Surrogate-model predictions

Task: estimate the ML-HSE06 result for the carbon-potassium pair (C_i–K_i) in 4H-SiC.
Answer: binding energy of the complex (n-type limit, E_F = E_c, energy cost of separating the pair) 2.01 eV

Task: estimate the ML-predicted HSE06 result for the zinc-chlorine pair (Zn_Si–Cl_i) in Si-I.
Answer: binding energy of the complex ((Zn_Si-Cl_i)⁰ formed from Zn_Si¹⁻ + Cl_i¹⁺, energy cost of separating the pair) 1.36 eV

Task: estimate the estimated HSE06 result for the fluorine-iron pair (F_i–Fe_i) in monoclinic HfO2 (P21/c, monoclinic).
Answer: binding energy of the complex ((F_i-Fe_i)³⁺ formed from F_i⁰ + Fe_i³⁺, energy cost of separating the pair) 0.74 eV

Task: estimate the estimated HSE06 result for the beryllium-nickel pair (Be_Ga–Ni_i) in beta-Ga2O3.
Answer: binding energy of the complex ((Be_Ga-Ni_i)¹⁺ formed from Be_Ga¹⁻ + Ni_i²⁺, energy cost of separating the pair) 1.75 eV

Q: What does estimated HSE06 give for the boron-fluorine pair (B_Ca–F_i) in alpha-CaF2?
A: The binding energy of the complex ((B_Ca-F_i)²⁻ formed from B_Ca¹⁻ + F_i¹⁻, energy cost of separating the pair) is 0.35 eV.

Q: What does estimated HSE06 give for C on S's site next to interstitial Na in 2H-WS2 (P63/mmc)?
A: The binding energy of the complex (neutral defects, energy cost of separating the pair) is 1.77 eV.

Q: What does ML-predicted HSE06 give for the lanthanum-oxygen pair (LaAl–OAl) in alpha-Al2O3?
A: The binding energy of the complex (neutral defects, energy cost of separating the pair) is 1.35 eV.

Q: What does ML-HSE06 give for the nitrogen-zirconium pair (NC–ZrC) in cubic diamond (C)?
A: The binding energy of the complex ((N_C-Zr_C)¹⁻ formed from N_C¹⁻ + Zr_C⁰, energy cost of separating the pair) is 2.65 eV.

Task: estimate the ML-estimated HSE06 result for the calcium-tungsten pair (CaGa–WIn) in monoclinic InGaZnO4 (P2/m, monoclinic) (atomically ordered alloy).
Answer: binding energy of the complex ((Ca_Ga-W_In)¹⁺ formed from Ca_Ga¹⁻ + W_In²⁺, energy cost of separating the pair) 0.74 eV

Q: What does ML-HSE06 give for the aluminum-sulfur pair (AlB–SN) in c-BN?
A: The binding energy of the complex ((Al_B-S_N)¹⁺ formed from Al_B⁰ + S_N¹⁺, energy cost of separating the pair) is -0.63 eV.

Task: estimate the ML-HSE06 result for the indium-phosphorus pair (InZr–PHf) in monoclinic HfZrO4 (Pc, monoclinic) (atomically ordered alloy).
Answer: binding energy of the complex ((In_Zr-P_Hf)²⁺ formed from In_Zr¹⁺ + P_Hf¹⁺, energy cost of separating the pair) 0.43 eV

Q: What does estimated HSE06 give for the indium-sulfur pair (InZr–SO) in monoclinic ZrO2?
A: The binding energy of the complex (neutral defects, energy cost of separating the pair) is 1.62 eV.